Estimated by a model fitted to DFT

estimated HSE06 predicts that interstitial Cu next to interstitial F in bixbyite In2O3 [Ia-3] has a pairing energy (Cu(i)²⁺ + F(i)⁻ ⇌ (Cu(i)–F(i))⁺, energy cost of separating the pair) of 1.04 eV.
surrogate HSE06 predicts that interstitial Na next to interstitial O in hexagonal La2O3 [P-3m1] has a pairing energy (Na(i)⁺ + O(i)⁰ ⇌ (Na(i)–O(i))⁺, energy cost of separating the pair) of 0.11 eV.
surrogate HSE06 gives the H(i)-Li(i) complex in c-silicon a pairing energy (EF at the VBM, energy cost of separating the pair) of -0.31 eV.
ML-predicted HSE06 gives the La(Ti)-W(Ti) complex in rutile titania [P42/mnm] (remark: shallow levels aren't counted) an ε(3+/2+) − Ev of 0.28 eV.
estimated HSE06 gives the V(W)-Na(i) complex in 2H-tungsten disulphide [P63/mmc] (remark: shallow levels aren't counted) an Ec − ε(0/-) of 1.24 eV.
ML-HSE06 predicts that the C(O)-Re(Hf) complex in monoclinic hafnia [P21/c] (remark: shallow levels aren't counted) has an ε(0/-) − Ev of 3.4 eV.
ML-estimated HSE06 predicts that Mo on Ga's site next to Sb on Ga's site in wurtzite GaN [P63mc] has a pairing energy (Mo(Ga)⁰ + Sb(Ga)²⁺ ⇌ (Mo(Ga)–Sb(Ga))²⁺, energy cost of separating the pair) of 0.17 eV.
estimated r2SCAN gives Ru(i) diffusion in 4H-silicon carbide (1+ charge state) a migration barrier of 2.35 eV.
ML-HSE06 predicts that Be on Ga's site next to In on Ga's site in zinc-blende GaAs [F-43m] has a pairing energy (neutral pair from neutral constituents, energy cost of separating the pair) of 0.02 eV.
ML-predicted HSE06 gives the Ba(Hf)-Cu(Zr) complex in ordered Hf0.5Zr0.5O2 [Pc] (an ordered alloy) a pairing energy (Ba(Hf)⁰ + Cu(Zr)⁰ ⇌ (Ba(Hf)–Cu(Zr))⁰, energy cost of separating the pair) of 1.74 eV.
ML-estimated HSE06 gives the Ca(Al)-Cu(i) complex in theta-aluminum oxide a pairing energy (Ca(Al)⁻ + Cu(i)⁻ ⇌ (Ca(Al)–Cu(i))²⁻, energy cost of separating the pair) of 0.19 eV.
surrogate HSE06 gives the Zr(Si)-Li(i) complex in beta-silicon nitride a pairing energy (EF at the VBM, energy cost of separating the pair) of 0.25 eV.
estimated r2SCAN gives Ca(i) diffusion in zincblende aluminum arsenide (2+ charge state) a migration barrier of 1.49 eV.
estimated r2SCAN gives migration of the P(O)–V(O) pair in α-quartz silicon dioxide (neutral charge state) a migration barrier of 4.24 eV.
surrogate HSE06 gives the C(i)-O(i) complex in alpha-germanium a pairing energy (C(i)⁰ + O(i)⁰ ⇌ (C(i)–O(i))⁰, energy cost of separating the pair) of 1.26 eV.
ML-estimated HSE06 gives the Ba(W)-In(W) complex in 2H-tungsten diselenide [P63/mmc] a pairing energy (EF at midgap, energy cost of separating the pair) of 0.59 eV.
estimated HSE06 gives the Te(O)-H(i) complex in sinoite (disilicon dinitride oxide) (remark: shallow levels aren't counted) an ε(2+/+) − Ev of 0.19 eV.
ML-predicted HSE06 gives the Ag(Sn)-Mo(Sn) complex in α-stannous oxide a pairing energy (Ag(Sn)⁻ + Mo(Sn)²⁺ ⇌ (Ag(Sn)–Mo(Sn))⁺, energy cost of separating the pair) of 0.63 eV.
surrogate HSE06 predicts that the K(Zr)-V(O) complex in baddeleyite (zirconium dioxide) (remark: shallow levels aren't counted) has an ε(-/2-) − Ev of 4.57 eV.
ML-HSE06 gives the In(C)-H(i) complex in cubic diamond (carbon) a pairing energy (In(C)⁻ + H(i)⁻ ⇌ (In(C)–H(i))²⁻, energy cost of separating the pair) of -1.12 eV.
ML-estimated HSE06 predicts that the C(Zn)-V(Zn) complex in zinc telluride [F-43m] has a pairing energy (EF at midgap, energy cost of separating the pair) of 0.87 eV.
ML-predicted HSE06 predicts that the H(i)-N(i) complex in cubic scandia has a pairing energy (H(i)⁻ + N(i)³⁻ ⇌ (H(i)–N(i))⁴⁻, energy cost of separating the pair) of -0.42 eV.
surrogate HSE06 gives interstitial Fe next to interstitial Li in wurtzite AlN [P63mc] (remark: shallow levels aren't counted) an ε(2+/+) − Ev of 2.75 eV.
ML-HSE06 predicts that the Na(Zn)-K(i) complex in B4 zinc(II) oxide has a pairing energy (Na(Zn)⁻ + K(i)⁺ ⇌ (Na(Zn)–K(i))⁰, energy cost of separating the pair) of 0.69 eV.
ML-estimated r2SCAN predicts that Ru(i) diffusion in garnet Y3Al5O12 (1+ charge state) has a migration barrier of 0.92 eV.
ML-HSE06 predicts that the Fe(Y)-Si(Y) complex in cubic yttria [Ia-3] has a pairing energy (Fe(Y)²⁺ + Si(Y)²⁺ ⇌ (Fe(Y)–Si(Y))⁴⁺, energy cost of separating the pair) of -0.32 eV.
ML-predicted HSE06 predicts that Ge on Al's site next to Y on La's site in rhombohedral LaAlO3 [R-3c] has a pairing energy (Ge(Al)⁺ + Y(La)⁰ ⇌ (Ge(Al)–Y(La))⁺, energy cost of separating the pair) of 0.02 eV.
ML-estimated r2SCAN gives Zn migration by the vacancy mechanism in CoSi2 [Fm-3m] (fluorite-type, on Si's site, paired with a vacancy of Si) a migration barrier of 1.79 eV.
ML-estimated HSE06 gives the B(Ge)-N(Ge) complex in zincblende Si0.5Ge0.5 [F-43m] (an ordered alloy) a pairing energy (EF at midgap, energy cost of separating the pair) of 0.02 eV.
ML-HSE06 predicts that Ar(i) diffusion in ordered crystalline IGZO (neutral charge state) has a migration barrier of 1.02 eV.
ML-predicted HSE06 predicts that Ag on Ga's site next to K on Ga's site in zinc-blende GaP [F-43m] has a pairing energy (Ag(Ga)⁻ + K(Ga)⁰ ⇌ (Ag(Ga)–K(Ga))⁻, energy cost of separating the pair) of 0.49 eV.
surrogate HSE06 predicts that the C(Be)-Cr(i) complex in wurtzite beryllia [P63mc] (remark: shallow levels aren't counted) has an ε(+/0) − Ev of 5.47 eV.